Estimated by a model fitted to DFT

At the surrogate r2SCAN+rVV10 level, the cubic RhSi(110)/orthorhombic W<sub>2</sub>C(010) interface shows a work of separation of 4 J/m2.
According to surrogate r2SCAN+rVV10, the L12 ThRh<sub>3</sub>(111)/orthorhombic Ti<sub>3</sub>B<sub>4</sub>(001) interface has a work of separation of 4 J/m2.
According to surrogate r2SCAN+rVV10, C2/m NbSb2(001) on Fm-3m Rh(111) has a work of separation of 4 J/m2.
At the surrogate r2SCAN+rVV10 level, the fcc Pt(111)/trigonal ThCu<sub>2</sub>P<sub>2</sub>(0001) interface (remark: this method failed a lab check: work of separation) shows a work of separation of 2.4 J/m2.
At the surrogate r2SCAN+rVV10 level, Re(0001) on a B<sub>2</sub>O<sub>3</sub>(01−11) (trigonal boria structure) substrate (remark: this method failed a lab check: a work of adhesion's change between two substrates) shows a work of separation of 0.6 J/m2.
According to surrogate r2SCAN+rVV10, the tetragonal CdAs<sub>2</sub>(100)/triclinic CaGe<sub>2</sub>O<sub>5</sub>(010) interface has a work of separation of 0.5 J/m2.
At the surrogate r2SCAN+rVV10 level, the rhombohedral HgIn(11-20)/body-centered tetragonal In(110) interface shows a work of separation of 1 J/m2.
According to surrogate r2SCAN+rVV10, the α-GaGeTe(0001)/rock-salt KI(110) interface has a work of separation of 0.2 J/m2.